In place of calculations or measurements, all entries below give a machine-learned model's estimate of what the named method would yield. Some random noise has been added.

For Ni substituting for Zn and an interstitial N atom side by side in zinc-blende ZnS, we find the ML-estimated HSE06 pair dissociation energy (energy needed to split the neutral pair into isolated neutral defects) to be 3.4 eV.
Note that the ML-estimated HSE06 defect-defect binding energy for substitutional Si on the S site paired with a single Cr interstitial at nearest-neighbour distance in ZnS (F-43m) (remark: all defects neutral) is 4.53 eV.
Checked the ML-estimated r2SCAN best-site segregation energy for an extra O atom between lattice sites at the plane of contact between Au and Ge(001) (remark: an idealized interface) and got -0.47 eV.
Applied to Ta at a site normally held by Ge in the first coordination shell of one Cu atom in an interstitial position in SiGe, ordered as zinc blende (the real alloy is random), ML-estimated HSE06 gives the pair binding energy (neutral charge states, negative if unbound) as 1.1 eV.
According to ML-estimated r2SCAN+rVV10, the film-substrate work of separation (including relaxation, with the impurity remaining on the surface where it is more stable) for the interface between Hf(0001) and Hf-ended HfB2(0001) (aluminium diboride structure) containing a sheet density of 6.7e14 Si atoms per cm² (remark: this method has passed no lab check, and failed one on pairs that react) equals 4.3 J/m2.
In this work, the interfacial segregation energy (energy at the preferred interface site, taking the semiconductor interior as zero) for an extra Na atom between lattice sites in the interfacial region of Lu3Si5 (AlB2 type with ordered vacancies)/Ge(110) (remark: an idealized interface) at the ML-estimated r2SCAN level is -0.9 eV.
At the ML-estimated HSE06 level, the pair binding energy (neutral charge states, negative if unbound) for As on the W sublattice with one S atom in an interstitial position as its nearest neighbour in bulk 2H-WS2 is 0.50 eV.
Density functional theory with ML-estimated HSE06 puts the pair binding energy for Ba on the In sublattice next to interstitial Nb in crystalline InGaZnO4, with Ga and Zn ordered in rows (remark: all defects neutral) at 3.89 eV.
With exchange and correlation described by ML-estimated r2SCAN+rVV10, the relaxed adhesion energy (work per area to split the interface, minimized over which surface keeps the impurity) for Ni(001) deposited over S at 2/3 monolayer coverage on bixbyite-type In2O3(110) (remark: this method failed a lab check: a work of adhesion's change between two substrates) is 0.6 J/m2.
Evaluating the relaxed work of separation for the Rh(111)/cubic perovskite-type KTaO3(110) junction incorporating 8.9e14 N atoms per square centimetre (remark: this method failed a lab check: a work of adhesion's change between two substrates) with ML-estimated r2SCAN+rVV10 gives 0.5 J/m2.
